# Surrogate-model predictions for materials that may not exist (not simulated directly)

1. tetragonal Rh₄CuIn₅ (P4/mmm): ML-DFT (r2SCAN) plasma frequency 4.59 eV